Estimates, from a fitted model

For each compound: ML-estimated heat of formation [eV/atom]; ML-estimated Debye temperature [K]; ML-estimated atomic volume Ω [Å³]; ML-estimated total thermal conductivity [W/(m K)]
Ni(GaF4)2 | -2.71 440 11.74 4.0
La3ZnBr2Cl9 | -2.45 210 27.4 0.75
La2Sn2Ru2O11 | -2.25 410 13.19 3.9
TmSeI | -1.89 160 33.4 2.1
La1.43I0.57 | -0.82 150 35.0 5.0
La2SrZrO6 | -3.67 420 15.34 2.3
MnSn | -0.09 300 18.71 8
KGdPNCl6 | -1.79 180 25.8 0.78